Approximate values from a learned model for real and hypothetical materials

CaFe12O19 (Pmma, orthorhombic)
functional: ML-r2SCAN+U
bulk modulus: 177 GPa

CaScCuTeSe2 (Cmcm, orthorhombic)
functional: ML-r2SCAN+rVV10
remark: without LO-TO splitting
highest zone-center phonon frequency: 251 cm-1

BaPu2F8 (P-1), F migration by the interstitial mechanism, charge: -1, path: the easiest
functional: ML-r2SCAN+U on a learned potential's paths
migration barrier: 0.37 eV

amorphous Ti0.56Nb0.37La0.07O2.15
functional: ML-r2SCAN+rVV10
remark: a learned potential made the glass
Young's modulus: 98 GPa

Hg2As3Cl (C2/c)
functional: ML-r2SCAN+rVV10
hole mass: 0.67 m_e

Rb2Sr2GeNb2O10 (I4/mmm, tetragonal)
functional: ML-r2SCAN
estimated band gap: 2.00 eV

ZrO2 with a crystalline CrOsC2 overlayer
functional: ML-r2SCAN
remark: a learned potential made the glass; this method failed a lab check
effective work function: 4.39 eV

BaHgSiSe4 (Ama2, orthorhombic), interstitial Hg (Hg(i))
functional: ML-DD-RSH-CAM
remark: further charges may be stable
transition level above valence band (+1/0): 2.01 eV

TaTiAlVO6 (P-1)
functional: ML-HSE06
estimated band gap: 1.74 eV

Na4GeS4 (P-421c), (110) surface
functional: ML-r2SCAN+rVV10
surface energy: 0.45 J/m2

CsCuHfS3(001) slab (P2_1/m, monoclinic)
functional: ML-r2SCAN
ionization energy: 2.58 eV

β-Al0.75In0.25GaO3/β-Al0.5In0.5GaO3 on β-Al1.25Ga0.75O3(001)
functional: an ML model of a dielectric-dependent hybrid with spin–orbit coupling
remark: this method failed a lab check
electron barrier from the first layer into the second: -0.55 eV

Fm-3m CaO(100) on Cmcm Gd3NbO7(100)
functional: ML-r2SCAN+rVV10 with HSE06 band edges
remark: 4f levels left out
valence offset (film less substrate): 0.22 eV

CuV4Se8 (F-43m)
functional: ML-r2SCAN, quasi-harmonic to first order
mean linear thermal expansion at 300 K by r2SCAN: 12.3 10⁻⁶/K

amorphous Si0.08As0.07Sb0.09Se0.11S0.65
functional: an ML model of a learned potential
density: 2.79 g/cm³

Fe3Bi4As3Pd5Pb3(11-21) slab (P3m1, trigonal)
functional: ML-r2SCAN+rVV10
surface energy: 0.81 J/m2